Predictions of a model fitted to DFT:

We ran ML-r2SCAN with HSE06 band edges on Rh3Te2 deposited on AlP (001) (remark: this method failed a lab check) and found that its electron Schottky barrier is 0.88 eV.
When KBaAsO4 (Pnma, no. 62) is calculated with ML-r2SCAN+rVV10, the E_form is -2.36 eV per atom.